Estimated by a model fitted to DFT

crystal  theory  remark  result
C2/m TaSb2(001) on P4/mmm CuAu(110)  ML-predicted r2SCAN+rVV10  -  ideal work of separation (W_sep) 2.76 J/m^2
Zr2Ni(101)/VP(10-10)  ML-predicted r2SCAN+rVV10  -  ideal work of separation (W_sep) 3.9 J/m^2
W(110)/TiSi-terminated Ti5Si3(0001) (Mn5Si3 structure) interface  ML-predicted r2SCAN+rVV10  this method has passed no lab check, and failed one on pairs that react  separation work 4.67 J/m^2
Sr2Ge(100)/ScBO3(10-11)  ML-predicted r2SCAN+rVV10  -  ideal work of separation (W_sep) 1 J/m^2
SrNbO3(010)/Nb(111)  ML-predicted r2SCAN+rVV10  -  ideal work of separation (W_sep) 3.23 J/m^2
P42/mnm RuO2(100) on F-43m BP(110)  ML-predicted r2SCAN+rVV10  this method failed a lab check: work of separation  ideal work of separation (W_sep) 4.66 J/m^2
BaMgF4(010)/SrS(100)  ML-predicted r2SCAN+rVV10  -  ideal work of separation (W_sep) 0.78 J/m^2
Tl(0001)/LaGaO3(120) (orthorhombic perovskite structure) interface  ML-predicted r2SCAN+rVV10  this method failed a lab check: a work of adhesion's change between two substrates  separation work 0.65 J/m^2
HfIr3(100)/MgSe2(100)  ML-predicted r2SCAN+rVV10  this method failed a lab check: work of separation  ideal work of separation (W_sep) 2.91 J/m^2
MgO(100)/KYS2(10-14)  ML-predicted r2SCAN+rVV10  -  ideal work of separation (W_sep) 0.43 J/m^2
Ca(001)/AlN(10−10) (wurtzite structure) interface  ML-predicted r2SCAN+rVV10  this method failed its lab check  separation work 1.74 J/m^2
P4/mbm Nb3B2(100) on Cmcm CaTi2O4(001)  ML-predicted r2SCAN+rVV10  -  ideal work of separation (W_sep) 2.03 J/m^2